These calculated values have been blurred a little, so none is exact

{"formula": "h-BN", "sg": "P63/mmc", "case": "N_B-N_B pair", "xc": "approximate HSE06", "neutral-state association energy [eV]": 0.4}
{"formula": "zircon-type ZrSiO4", "case": "Al on Si's site next to Y on Zr's site", "xc": "approximate HSE06", "transition level above valence band (0/-1) [eV]": 0.28}
{"formula": "wurtzite AlN", "sg": "P63mc", "case": "Al vacancy adjacent to substitutional B on the Al site", "xc": "approximate HSE06", "remark": "B_Al–v_Al can rearrange into a lower defect; v_Al can rearrange into a lower defect", "binding energy evaluated at the conduction band's bottom [eV]": 0.14}
{"formula": "hexagonal La2O3", "case": "complex of the F-on-O substitution and Zr at a site normally held by La at nearest-neighbour separation", "xc": "approximate HSE06", "+1/0 thermodynamic level (from VBM) [eV]": 4.67}
{"formula": "wurtzite ZnO", "case": "diffusing F interstitials [-1]", "xc": "approximate r2SCAN", "diffusion barrier (within the (0 0 1) plane) [eV]": 0.76}
{"formula": "monoclinic ZrO2", "sg": "P21/c", "case": "Al_Zr-Sr_Zr pair", "xc": "approximate HSE06", "remark": "the host may rearrange around Al_Zr–Sr_Zr(0); the host may rearrange around Al_Zr–Sr_Zr(-1)", "0/-1 level relative to the VBM [eV]": 0.66}
{"formula": "zinc-blende BAs", "case": "Si-on-B substitution as a nearest neighbour of a single As atom replacing B", "xc": "approximate HSE06", "+3/+2 thermodynamic level below the CBM [eV]": 1.24}
{"formula": "β-Ga2O3", "sg": "C2/m", "case": "nearest-neighbor pair of In in place of one Ga atom and C substituting for O", "xc": "approximate HSE06", "remark": "the host may rearrange around C_O–In_Ga(+2); the host may rearrange around C_O(+2)", "pair binding energy at total charge +2 [eV]": -0.56}
{"formula": "tetragonal rutile SnO2", "case": "1NN complex of the Al_Sn substitutional defect with a vacancy left by a missing O atom", "xc": "approximate HSE06", "fixed-charge binding energy (q = +1) [eV]": 1.4}
{"formula": "β-Si3N4", "case": "C on N's site next to Mg on Si's site", "xc": "approximate HSE06", "remark": "C_N–Mg_Si can rearrange into a lower defect", "ε(-1/-2) − E_V [eV]": 2.74}
{"formula": "wurtzite BeO", "case": "In on Be moving with a neighbouring V_Be in the -1 charge state", "xc": "approximate r2SCAN", "migration barrier (within the (0 0 1) plane) [eV]": 1.97}
{"formula": "m-HfO2", "case": "C atom occupying an O site paired with a Nb atom occupying a Hf site", "xc": "approximate HSE06", "binding energy of the complex formed via C_O(-2) + Nb_Hf(+1) → C_O–Nb_Hf(-1) [eV]": 1.82}